Rough figures, taken from calculations and perturbed at random

We ran approximate HSE06 on one H atom in an interstitial position directly beside N substituting for O in quartz-type GeO2 and found that its binding energy in the neutral charge state is 5.17 eV.

We ran approximate HSE06 on the Lu_Hf substitutional defect in the first coordination shell of S substituting for O in monoclinic HfO2 (remark: a level of Lu_Hf–S_O may be missing) and found that its binding energy (positive if they attract) (Lu_Hf(-1) + S_O(+4) → Lu_Hf–S_O(+3)) is 1.21 eV.

We ran approximate r2SCAN on Fe(i) in the +3 charge state in YF3 (orthorhombic, unpaired electrons: 5) and found that its migration barrier (along [0 1 0]) is 1.68 eV.

We ran approximate r2SCAN on the -1 state of mobile interstitial Cl in Y2O3 (space group Ia-3) (bixbyite) and found that its long-range migration barrier (in all three dimensions) is 2.8 eV.

We ran approximate HSE06 on Li occupying one Ga site in the first coordination shell of As occupying one N site in wurtzite GaN (remark: As_N–Li_Ga can rearrange into a lower defect) and found that its thermodynamic 0/-1 level above the valence band is 1.66 eV.

When a N_O substitution next to a vacant Zn site in InGaZnO4 (space group P2/m) (an ordered alloy) is calculated with approximate HSE06 (remark: N_O–v_Zn(+2) can rearrange into a lower defect; the host may rearrange around N_O–v_Zn(+2); the host may rearrange around N_O–v_Zn(+1); N_O–v_Zn can rearrange into a lower defect), the +2/+1 thermodynamic level (from VBM) is 1.74 eV.

When In on Zr moving with a neighbouring V_Zr carrying total charge -5 in monoclinic ZrO2 is calculated with approximate r2SCAN (remark: The guest and the vacancy have formal charges of one sign, so they may repel, and be kept together only by the definition), the activation energy for migration (along [0 0 1]) is 1.75 eV.

We ran approximate HSE06 on a vacant Si site in hafnon, HfSiO4 (remark: v_Si(+2) can rearrange into a lower defect; the host may rearrange around v_Si(+2); v_Si(0) can rearrange into a lower defect; v_Si can rearrange into a lower defect) and found that its transition level for +2/0 relative to the VBM is 0.4 eV.

We ran approximate HSE06 on the nearest-neighbour configuration of one Be atom in place of a host Ga atom and substitutional N on the O site in beta-Ga2O3 (space group C2/m) (remark: Be_Ga–N_O(+4) has rearranged away from the named sites; Be_Ga–N_O(+4) may not be converged; the host may rearrange around Be_Ga–N_O(+4)) and found that its binding energy (positive if they attract) (Be_Ga(0) + N_O(+4) → Be_Ga–N_O(+4)) is 2.13 eV.

When a nearest-neighbor pair of a vacant C site and a P_C substitution in 4H-SiC is calculated with approximate HSE06, the defect-pair binding energy for P_C(+1) + v_C(0) → P_C–v_C(+1) is 0.94 eV.

We ran approximate HSE06 on the nearest-neighbour pair of substitutional Sn on the Si site and one C atom in place of a host O atom in alpha-quartz SiO2 (remark: C_O–Sn_Si(+2) may not be converged; the host may rearrange around C_O–Sn_Si(+2)) and found that its thermodynamic +2/0 level above the valence band is 2.88 eV.

When P_As bound to a nearest-neighbour As vacancy, q = +1 in zinc-blende BAs is calculated with approximate r2SCAN (remark: r2SCAN's barrier changed by +0.53 eV from the smaller supercell to the larger, so it may not be converged in the cell's size; The final single points moved r2SCAN's barrier by -0.16 eV, so it depends on the k-points, or on which electronic state a run finds; In r2SCAN the search met a form with two or more host atoms on other elements' sites, 4.3 eV under the path's top; In r2SCAN a state with 2 unpaired electrons is lower at the lowest form or the saddle, and no path was calculated in it), the migration energy (in all three dimensions) is 5.86 eV.

We ran approximate HSE06 on tin at a silicon site paired with a V_Si vacancy in silicon (remark: the host may rearrange around v_Si(-2)) and found that its energy gain upon Sn_Si(0) + v_Si(-2) → Sn_Si–v_Si(-2) is 1.27 eV.

We ran approximate HSE06 on one La atom in place of a host Ca atom in the first coordination shell of one La atom in place of a host Ca atom in fluorite CaF2 and found that its transition level above valence band (+1/0) is 8.19 eV.

We ran approximate HSE06 on the O vacancy paired with the O vacancy in tetragonal SrTiO3 (remark: sensitive to the host's soft mode; the perfect host can distort, which the reference lacks; v_O–v_O(+4) may not be converged) and found that its binding energy (positive if they attract) (between neutral defects) is 0.04 eV.

When I on Te's site next to a vacancy of Cd in zinc-blende CdTe is calculated with approximate HSE06, the binding energy for E_F pinned at the conduction band's bottom is 0.81 eV.

We ran approximate r2SCAN on the interstitial Ca atom in charge state +2 in AlN (space group P63mc) (wurtzite) and found that its hopping barrier for long-range diffusion (within the (0 0 1) plane) is 1.09 eV.

We ran approximate HSE06 on a tungsten atom occupying a hafnium site next to yttrium replacing a hafnium atom in Hf0.5Zr0.5O2 in hafnia's polar orthorhombic form, with Hf and Zr in alternate (001) planes and found that its binding energy with the Fermi level at mid-gap is 0.57 eV.

We ran approximate HSE06 on a complex of C substituting for Ge and P in place of one Ge atom in germanium and found that its binding energy, neutral complex from neutral partners is -0.01 eV.

We ran approximate HSE06 on F on O's site next to a vacancy of Al in rhombohedral LaAlO3 (remark: the host may rearrange around F_O–v_Al(+2); the host may rearrange around F_O–v_Al(+1)) and found that its position of the +2/+1 level above the VBM is 0.64 eV.

We ran approximate HSE06 on C on B's site next to N on B's site in h-BN and found that its pair binding energy at total charge 0 is 0.49 eV.

When an interstitial H atom next to an interstitial H atom in B1 MgO is calculated with approximate HSE06, the energy of the +2/0 transition above the valence band top is 3.9 eV.

We ran approximate HSE06 on substitutional N on the O site immediately neighbouring substitutional Ga on the Al site in theta-Al2O3 and found that its reaction energy gain for Ga_Al(0) + N_O(-1) → Ga_Al–N_O(-1) is 0.28 eV.

When a complex of a vacancy on the Sn sublattice and a vacancy on the O sublattice at nearest-neighbour separation in alpha-SnO (space group P4/nmm) is calculated with approximate HSE06, the binding energy with pair and constituents neutral is 1.72 eV.

We ran approximate HSE06 on a vacancy on the Se site next to a W vacancy in 2H-WSe2 (remark: a lower state of v_Se–v_W(-1) may be missing) and found that its 0/-1 level, VBM-referenced is 0.14 eV.

When interstitial Co [+1] in SiGe (ordered zinc-blende, unpaired electrons: 2) is calculated with approximate HSE06, the kinetic barrier to long-range diffusion (in all three dimensions) is 0.98 eV.

We ran approximate HSE06 on a nearest-neighbor pair of the oxygen vacancy and zinc in place of one indium atom in bixbyite In2O3 and found that its E_B (neutral) is 3.22 eV.